| Crystal | Space group | Case | Theory | Remark | Result |
|---|---|---|---|---|---|
| Na4NiSeO6 | C2, no. 5 | - | ML-r2SCAN+U | - | estimated band gap 2.11 eV |
| GaSb/In0.9375Al0.0625P on In0.25Al0.75Sb(001) | - | - | ML-HSE06 with spin–orbit coupling | this method failed a lab check | barrier height for electrons going from the first layer to the second layer -0.30 eV |
| VGaIr2F10 | I-43m | - | ML-r2SCAN+U | - | estimated band gap 0.79 eV |
| Ir4Ge3Ga | P4/mmm, no. 123 | (113)-oriented surface | ML-r²SCAN | - | work function 4.85 eV |
| GaGe2Sb | P-42m, no. 111 | - | ML-r2SCAN+rVV10 | - | estimated band gap 0.00 eV |
| Ag2CuAsO4 | P1, no. 1 | point defect F_O, in the growth environment that most promotes this defect | ML-r2SCAN with HSE06 band edges | further charges may be stable | formation energy with the Fermi level at midgap 0.80 eV |
| Sc3Be3Cd2Rh3O14 | C2/c | - | ML-HSE06 | - | estimated band gap 3.26 eV |
| amorphous Sn52Ti24Ga24 oxide | - | - | ML-r2SCAN+rVV10 | a learned potential made the glass | energy of formation -2.17 eV per atom |
| GaO1.21N0.2 glass | - | - | ML-r²SCAN | a learned potential made the glass | estimated electronic gap counting tail states 2.63 eV |
| Y2MnBBi | Cm, no. 8 | (20-1)-oriented surface | ML-RPBE | - | RPBE adsorption energy of C 2.02 eV |
| PtY/SiO2 | - | - | ML-r²SCAN | a learned potential made the glass; this method failed a lab check | EWF 3.27 eV |
| monoclinic YNbO4(010) with a cubic Rb2O(111) overlayer | - | - | ML-r2SCAN+rVV10 with HSE06 band edges | - | barrier height for holes going from the film to the substrate 4.17 eV |